ML estimates for known or invented materials:

[ML-r²SCAN with HSE06 band edges] PtGeSe (Pca21), Cl_{Se} (remark: further charges may be stable): transition level above valence band (0/-1) = 1.0 eV
[ML-r²SCAN, quasi-harmonic to first order] K4Sr2Be3CdO8 (C2/m): mean linear thermal expansion at 300 K by r2SCAN = 15 10⁻⁶/K
[ML-r²SCAN+rVV10 with HSE06 band edges] orthorhombic AlGaN2 (100) [wurtzite (11-20)]/hexagonal CdS (10-10) heterostructure: valence offset (film less substrate) = -0.5 eV
[ML-DFT-r2SCAN] TaSc3GeO5 (P3m1): estimated band gap = 0.0 eV
[ML-DFT-r2SCAN] Lu2CuAl3 (R-3m), (0001) surface: surface energy = 1.6 J/m²
[ML-DFT-r2SCAN] a-(GeO2)0.86(ZrO2)0.14 (remark: a learned potential made the glass): static dielectric constant = 7.1
[ML-r²SCAN+U] ZnMoF6 (C2/m): hole mass = 11 m_e
[ML-DFT-r2SCAN] ZrZn2GaPd12 (P4/mmm): formation energy = -0.5 eV per atom
[ML-r²SCAN+rVV10 with HSE06 band edges] tetragonal CdZnTe2 (100) [zincblende (110)]/monoclinic Ga2Se3 (010) heterostructure: valence offset (film less substrate) = 0.4 eV
[ML-r²SCAN+rVV10] RhIrSnTe (Pmn21), (230) surface: work function = 4.7 eV
[ML-HSE06 + spin-orbit coupling] In0.3125Ga0.6875As0.75P0.25/GaP0.5As0.5 heterostructure, pseudomorphic on MgS(001) (remark: this method failed a lab check): hole barrier from the first layer into the second = 0.2 eV
[ML-DFT-r2SCAN] Ni3Bi2S2 (I213), neutral S vacancy, S-rich: formation energy = 2.3 eV